Surrogate-model predictions

| compound | symmetry | case | method | remark | result |
|---|---|---|---|---|---|
| alpha-Al2O3 | R-3c | Fe on Al's site next to Fe on Al's site | ML-estimated HSE | - | association energy (Fe_Al× + Fe_Al× ⇌ (Fe_Al–Fe_Al)×, positive if bound) 0.29 eV |
| monoclinic HfO2 | P21/c | B on Hf's site next to Y on Hf's site | ML-predicted HSE | - | association energy (B_Hf• + Y_Hf× ⇌ (B_Hf–Y_Hf)•, positive if bound) 1.5 eV |
| 4H-carborundum | - | defect pair of B on the Si site and Te on the Si site (B_Si–Te_Si) | ML-HSE | shallow levels aren't counted | trap depth Ec − Et (0/-) 0.46 eV |